Properties predicted by machine learning for real and hypothetical materials (not calculations).

We ran ML-r²SCAN on Al<sub>2</sub>Cr<sub>21</sub>Si<sub>3</sub>Ge<sub>2</sub> (I-42d) and found that its ΔH<sub>f</sub> is -0.05 eV atom⁻¹.
We ran ML-r2SCAN+rVV10 on a-S<sub>55</sub>Ga<sub>38</sub>Sn<sub>7</sub> (remark: a learned potential made the glass) and found that its formation energy is -0.64 eV atom⁻¹.